Surrogate-model predictions

| Formula | Method | Remark | Work of separation [J/m²] |
|---|---|---|---|
| B₁₃C₂ (01-15)/Ba₂Nb₅O₉ (001) | ML-predicted r2SCAN+rVV10 | - | 2.09 |
| SrHfO₃ (010)/LaSF (001) | ML-predicted r2SCAN+rVV10 | - | 1.21 |
| RbN₃ (001)/TiO₂ (100) (P4₂/mnm) | ML-predicted r2SCAN+rVV10 | - | 0.72 |
| Ti₆Ge₅ (010)/BiOI (001) | ML-predicted r2SCAN+rVV10 | this method failed a lab check: work of separation | 0.55 |
| Pbam Ru5Si3(010) on Pm-3m NdZn(100) | ML-predicted r2SCAN+rVV10 | - | 3.72 |
| Im-3m W(100) on Pm-3m BaZrO3(100) | ML-predicted r2SCAN+rVV10 | this method failed a lab check: work of separation | 2.38 |
| I4/mmm In(110) on Pm-3m Ti3InN(100) | ML-predicted r2SCAN+rVV10 | - | 2.14 |
| Sb₂Te₃ (0001)/CsF (110) | ML-predicted r2SCAN+rVV10 | - | 0.21 |
| C2/m TaAs2(20-1) on Pbcn V2C(010) | ML-predicted r2SCAN+rVV10 | - | 3.17 |
| cubic TaN (100)/Ba₅Sb₄ (201) | ML-predicted r2SCAN+rVV10 | this method failed a lab check: work of separation | 0.99 |
| MgAl₂Se₄ (0001)/CuGaSe₂ (101) | ML-predicted r2SCAN+rVV10 | - | 0.19 |
| TaRu (101)/BaMg₂Sb₂ (10-11) | ML-predicted r2SCAN+rVV10 | this method failed a lab check: work of separation | 1.62 |
| Nb₂B₃ (010)/MnO (100) | ML-predicted r2SCAN+rVV10 | this method failed a lab check: work of separation | 2.83 |
| LaSe (100)/HgIn (10-14) | ML-predicted r2SCAN+rVV10 | - | 1.26 |
| I4/mmm WSi2(110) on P-3m1 AgScSe2(10-10) | ML-predicted r2SCAN+rVV10 | this method failed a lab check: work of separation | 1.57 |
| Cs (100)/TaNi₂ (001) | ML-predicted r2SCAN+rVV10 | - | 1.13 |
| Cu₂O (111)/TcP₃ (100) | ML-predicted r2SCAN+rVV10 | - | 1.83 |
| YZn (100)/MgV₂O₆ (001) | ML-predicted r2SCAN+rVV10 | this method failed a lab check: work of separation | 3.42 |
| Rh₂P (110)/LaTaO₄ (001) | ML-predicted r2SCAN+rVV10 | this method failed a lab check: work of separation | 1 |
| cubic CdS (100)/NdB₃O₆ (10-1) | ML-predicted r2SCAN+rVV10 | - | 0.5 |
| Pb(111) on MoB2(10−14) (rhombohedral MoB2 structure) | ML-predicted r2SCAN+rVV10 | this method has passed no lab check, and failed one on pairs that react | 1.74 |
| Im-3m Mo(100) on Pm-3m NiAl(110) | ML-predicted r2SCAN+rVV10 | - | 3.81 |
| Ir₃Si₄ (100)/Nb (110) | ML-predicted r2SCAN+rVV10 | - | 4.06 |
| VN (100)/CuTe (001) | ML-predicted r2SCAN+rVV10 | - | 0.62 |
| Ge (110)/WSe₂ (0001) | ML-predicted r2SCAN+rVV10 | - | 0.31 |
| Fm-3m TiC(100) on Pm-3m CsBr(110) | ML-predicted r2SCAN+rVV10 | this method failed a lab check: work of separation | 0.32 |
| YZn (110)/TaB₂ (10-11) | ML-predicted r2SCAN+rVV10 | - | 2.94 |
| Ca₄As₂O (001)/KMgF₃ (100) | ML-predicted r2SCAN+rVV10 | - | 0.63 |
| AgMg(110) on N-ended TaN(10−12) (tungsten carbide structure) | ML-predicted r2SCAN+rVV10 | this method has passed no lab check, and failed one on pairs that react | 2.15 |
| C2/m Ni3Sn4(100) on Fm-3m Ac(111) | ML-predicted r2SCAN+rVV10 | - | 2.69 |
| β-W (100)/InP (110) | ML-predicted r2SCAN+rVV10 | this method failed a lab check: work of separation | 2.87 |
| Cu (001)/WO₃ (−101) interface | ML-predicted r2SCAN+rVV10 | this method failed a lab check: a work of adhesion's change between two substrates | 0.92 |